Machine-learning estimates, not calculations

{"formula": "cubic Y2O3", "case": "substitutional lithium impurity at the yttrium site adjacent to the lithium interstitial", "xc": "ML-estimated hybrid DFT (HSE06)", "remark": "shallow levels aren't counted", "transition level above valence band (0/-1) [eV]": 1.01}
{"formula": "corundum (Al2O3)", "case": "substitutional iron impurity at the aluminum site adjacent to a substitutional iron impurity at the aluminum site", "xc": "estimated hybrid DFT (HSE06)", "remark": "shallow levels aren't counted", "transition level above valence band (+2/+1) [eV]": 0.64}
{"formula": "wurtzite GaN", "sg": "P63mc", "case": "Cd on Ga's site next to interstitial N", "xc": "surrogate hybrid DFT (HSE06)", "remark": "shallow levels aren't counted", "transition level above valence band (+1/0) [eV]": 0.96}
{"formula": "N2 O1 Si2", "sg": "Cmc21", "case": "substitutional arsenic impurity at the oxygen site adjacent to a substitutional chlorine impurity at the oxygen site", "xc": "surrogate hybrid DFT (HSE06)", "remark": "shallow levels aren't counted", "transition level above valence band (+1/0) [eV]": 2.18}
{"formula": "monoclinic ZrO2", "sg": "P21/c", "case": "cobalt interstitial adjacent to the lithium interstitial", "xc": "ML-hybrid DFT (HSE06)", "remark": "shallow levels aren't counted", "transition level above valence band (0/-2) [eV]": 5.2}
{"formula": "InGaZnO4", "sg": "P2/m", "case": "Al on Ga's site next to Sr on In's site, an ordered alloy", "xc": "ML-estimated hybrid DFT (HSE06)", "remark": "shallow levels aren't counted", "transition level above valence band (0/-1) [eV]": 0.46}
{"formula": "diamond cubic Si", "sg": "Fd-3m", "case": "substitutional zinc atom adjacent to the manganese interstitial", "xc": "ML-estimated hybrid DFT (HSE06)", "remark": "shallow levels aren't counted", "transition level above valence band (0/-1) [eV]": 1.13}
{"formula": "beta-Ga2O3", "case": "lithium interstitial adjacent to the nitrogen interstitial", "xc": "estimated hybrid DFT (HSE06)", "remark": "shallow levels aren't counted", "transition level above valence band (+1/0) [eV]": 2.12}
{"formula": "baddeleyite-type HfO2", "case": "substitutional lutetium impurity at the hafnium site adjacent to a substitutional molybdenum impurity at the hafnium site", "xc": "ML-hybrid DFT (HSE06)", "remark": "shallow levels aren't counted", "transition level above valence band (-1/-2) [eV]": 4.83}
{"formula": "zincblende GaP", "case": "substitutional fluorine impurity at the phosphorus site adjacent to a substitutional nitrogen impurity at the phosphorus site", "xc": "ML-predicted hybrid DFT (HSE06)", "remark": "shallow levels aren't counted", "transition level above valence band (+2/+1) [eV]": 0.88}
{"formula": "Cu2O", "sg": "Pn-3m", "case": "F on O's site next to interstitial Be", "xc": "estimated hybrid DFT (HSE06)", "remark": "shallow levels aren't counted", "transition level above valence band (+1/0) [eV]": 1.47}
{"formula": "rutile SnO2", "case": "substitutional phosphorus impurity at the oxygen site adjacent to a substitutional yttrium impurity at the tin site", "xc": "estimated hybrid DFT (HSE06)", "remark": "shallow levels aren't counted", "transition level above valence band (+2/0) [eV]": 2.1}
{"formula": "hexagonal La2O3", "sg": "P-3m1", "case": "substitutional silver impurity at the lanthanum site adjacent to a substitutional tungsten impurity at the lanthanum site", "xc": "ML-estimated hybrid DFT (HSE06)", "remark": "shallow levels aren't counted", "transition level above valence band (+1/0) [eV]": 3.04}
{"formula": "anatase TiO2", "sg": "I41/amd", "case": "substitutional niobium impurity at the titanium site adjacent to a substitutional selenium impurity at the oxygen site", "xc": "ML-predicted hybrid DFT (HSE06)", "remark": "shallow levels aren't counted", "transition level above valence band (+7/+5) [eV]": 1.26}
{"formula": "β-Si3N4", "sg": "P63/m", "case": "iron interstitial adjacent to the oxygen interstitial", "xc": "ML-hybrid DFT (HSE06)", "remark": "shallow levels aren't counted", "transition level above valence band (+2/+1) [eV]": 0.54}
{"formula": "zincblende GaAs", "case": "substitutional nitrogen impurity at the arsenic site adjacent to the fluorine interstitial", "xc": "estimated hybrid DFT (HSE06)", "remark": "shallow levels aren't counted", "transition level above valence band (+1/-1) [eV]": 0.32}
{"formula": "alpha-quartz SiO2", "sg": "P3221", "case": "Hf on Si's site next to interstitial Si", "xc": "estimated hybrid DFT (HSE06)", "remark": "shallow levels aren't counted", "transition level above valence band (+3/+2) [eV]": 0.17}
{"formula": "4H-SiC", "sg": "P63mc", "case": "substitutional beryllium impurity at the silicon site adjacent to a substitutional vanadium impurity at the silicon site", "xc": "ML-predicted hybrid DFT (HSE06)", "remark": "shallow levels aren't counted", "transition level above valence band (-1/-2) [eV]": 1.96}
{"formula": "2H-MoS2", "sg": "P63/mmc", "case": "substitutional nitrogen impurity at the sulfur site adjacent to a substitutional scandium impurity at the molybdenum site", "xc": "estimated hybrid DFT (HSE06)", "remark": "shallow levels aren't counted", "transition level above valence band (0/-1) [eV]": 0.2}
{"formula": "ordered Hf0.5Zr0.5O2", "sg": "Pc", "case": "substitutional iron impurity at the hafnium site adjacent to the chromium interstitial, alloy with ordered site occupancy", "xc": "ML-hybrid DFT (HSE06)", "remark": "shallow levels aren't counted", "transition level above valence band (+5/+3) [eV]": 0.58}
{"formula": "2H-WSe2", "case": "substitutional lutetium impurity at the tungsten site adjacent to a tungsten vacancy", "xc": "estimated hybrid DFT (HSE06)", "remark": "shallow levels aren't counted", "transition level above valence band (-1/-2) [eV]": 0.82}
{"formula": "tungstenite (WS2)", "sg": "P63/mmc", "case": "substitutional lithium impurity at the tungsten site adjacent to a tungsten vacancy", "xc": "ML-hybrid DFT (HSE06)", "remark": "shallow levels aren't counted", "transition level above valence band (0/-1) [eV]": 0.18}
{"formula": "h-BN", "case": "substitutional tin impurity at the boron site adjacent to the potassium interstitial", "xc": "ML-predicted hybrid DFT (HSE06)", "remark": "shallow levels aren't counted", "transition level above valence band (0/-1) [eV]": 5.45}
{"formula": "wurtzite ZnO", "sg": "P63mc", "case": "vacancy of O next to interstitial Cu", "xc": "ML-hybrid DFT (HSE06)", "remark": "shallow levels aren't counted", "transition level above valence band (+3/+1) [eV]": 0.97}